Machine-learning estimates, not calculations

Compound & Case & Method & Complex binding energy for total charge +3 [eV] \\
\hline
monoclinic ZrO2 & complex of the Mn interstitial and the V_Zr defect at nearest-neighbour separation & estimated HSE06 & 2.89 \\